Estimated by a model fitted to DFT

[ML-estimated r2SCAN+rVV10] Fm-3m Co2MnSi(110) on Fm-3m PrH2(110): W_sep = 2.54 J/m2
[ML-estimated r2SCAN+rVV10] hexagonal Ta2AlC(0001) on top of rhombohedral CaSnO3(01-12) (remark: this method failed a lab check: work of separation): W_sep = 2.82 J/m2